Estimates from a network trained on simulations for possibly hypothetical materials (not simulated directly).

Crystal & Functional & Areal energy density of the interface [J/m^2] \\
\hline
BAs(001)–LaGa2 interface & ML-r2SCAN & 0.09 \\
AlGaN2(0001)–Ni3Ge interface & ML-r2SCAN & 1.74 \\
ZnO(10-10)–ZrIr3 interface & ML-r2SCAN & 0.38 \\
CoGa3 on SiGe(110) & ML-r2SCAN & 0.86 \\
diamond(001)–TiCo2Ga interface & ML-r2SCAN & 3.98 \\
V3Sn on GaN(0001) & ML-r2SCAN & 0.75 \\
GaSb(001)–PtAl2 interface & ML-r2SCAN & 0.83 \\
PdZn on 3C-SiC(110) & ML-r2SCAN & 2.24 \\
Pd5In3 on CdZnTe2(001) & ML-r2SCAN & 0.75 \\
GaN(0001)–Sc3FeC4 interface & ML-r2SCAN & 0.12 \\
Hf2Ga3 on AlGaAs2(001) & ML-r2SCAN & 0.74 \\
InGaAs2(001)–ZrGa2 interface & ML-r2SCAN & 0.57 \\
InGaP2(001)–PtIn2 interface & ML-r2SCAN & 0.92 \\
Y2In on GaP(001) & ML-r2SCAN & -1.51 \\
MoIr on InAlAs2(110) & ML-r2SCAN & 1.19 \\
Si(001)–Zr6FeAl2 interface & ML-r2SCAN & -0.34 \\